Rough figures, taken from calculations and perturbed at random.

The approximate HSE06 result for the E$_{b}$ for neutral pair from neutral constituents (positive if bound) of a $\mathrm{H_{i}}$-$\mathrm{Si_{Hf}}$ pair in hafnium zirconate (Pc, long-range-ordered alloy) is 0.99 eV.
The approximate r²SCAN+rVV10 with HSE06 band edges number for the conduction band lineup (Sr$_{2}$Si measured from Bi$_{2}$TeO$_{6}$) of Sr$_{2}$Si(001) (Pnma)/Bi$_{2}$TeO$_{6}$(010) (Cmce) is about -0.17 eV.
In the approximate HSE06 description of a $\mathrm{Zn_{Ga}}$-$\mathrm{Si_{As}}$ pair in gallium monoarsenide, the E$_{b}$ for neutral pair from neutral constituents (positive if bound) is -0.04 eV.
The (0/1−) level relative to the valence band maximum for La on Ca's site next to a vacancy of Ca in CaF2 (Fm-3m), according to approximate PBE0, is 1.81 eV.
The approximate PBE0 (2−/4−) level relative to the valence band maximum for Ge on Y's site next to a vacancy of Y in cubic Y2O3 (Ia-3) (remark: Ge_Y–v_Y(-4) may not be converged) is 4.6 eV.
Modelling a $\mathrm{Nb_{Zr}}$ center in monoclinic zirconium(IV) oxide (P2$_{1}$/c) with approximate r²SCAN, one finds that the (1+/0) level relative to the valence band maximum is 3.7 eV.
Approximate HSE06 | a $\mathrm{Sn_{Ga}}$-$\mathrm{Hf_{Ga}}$ pair in beta-gallium sesquioxide (C2/m) | E$_{b}$ for neutral pair from neutral constituents (positive if bound) | -0.2 eV
Result for a $\mathrm{S_{C}}$-$\mathrm{N_{C}}$ pair in 4H-carborundum, approximate r²SCAN level, (3+/2+) level relative to the valence band maximum: 1.05 eV.
If you need the change in electron Schottky barrier height for Si-site P at the junction of amorphous Ni$_{0.50}$Si$_{0.50}$ with Si (sample no. 2, layer 1, site no. 3, local environment: 2 Ni, 2 Si), approximate HSE06+SOC gives -0.2 eV.
The (6−/7−) level relative to the valence band maximum obtained with approximate r²SCAN for Mg on Hf's site next to Ta on Hf's site in HfO2 (Pca21) (remark: some electrons of Mg_Hf–Ta_Hf(-6) may be the host's own; Mg_Hf–Ta_Hf(-6) may not be converged; some electrons of Mg_Hf–Ta_Hf(-7) may be the host's own; Mg_Hf–Ta_Hf(-7) may not be converged) is 5.2 eV.
With approximate PBE0, the (2+/1+) level relative to the valence band maximum for a $\mathrm{O_{i}}$-$\mathrm{Al_{La}}$ pair in A-type lanthanum sesquioxide (remark: the host may rearrange around Al_La–O_i(+2)) is 1.31 eV.
With approximate HSE06, the (0/1−) level relative to the valence band maximum for Na on Mg's site next to Na on Mg's site in MgO (Fm-3m) is 0.30 eV.
In approximate r²SCAN (VASP, on a learned potential's structure, cutoff ev: 450, mesh ang: 32, semicore: True), the average segregation energy per defect associated with a Σ7(123) grain boundary in Mo with O in hole 1 is -2.6 eV.
Within the approximate HSE06 approximation, the E$_{b}$ for neutral pair from neutral constituents (positive if bound) for Au on Si's site next to Se on Si's site in diamond cubic Si (Fd-3m) takes the value 1.82 eV.
For Ge on Si's site next to interstitial O in 4H-SiC (P63mc), the approximate HSE06 E$_{b}$ for neutral pair from neutral constituents (positive if bound) is about -0.1 eV.
Next is a $\mathrm{H_{i}}$-$\mathrm{Zn_{Al}}$ pair in α-aluminum(III) oxide (R$\bar{3}$c), where approximate r²SCAN puts the (1+/0) level relative to the valence band maximum at about -0.04 eV.
For the Be-on-Al or Be-on-Ga substitutional defect at the interface of AlAs on (001) GaAs (at a coverage of 0.78 × 10¹⁴ atoms cm⁻²), approximate r²SCAN gives the energy of segregation to the interface from within GaAs as about 0.1 eV.
